According to ML-r2SCAN+rVV10 on a learned potential's paths, Mg vacancy (V(Mg)) diffusion in Mg6Be3Te2Se6O (Cmc21, orthorhombic) (ion charge: 2, path: the easiest) has a migration barrier of 0.69 eV.
At the ML-r2SCAN with HSE06 band edges level, F at the O position in Y3CoO6 (Ia-3, cubic) (remark: further charges may be stable) shows a transition level above valence band (+1/0) of 2.36 eV.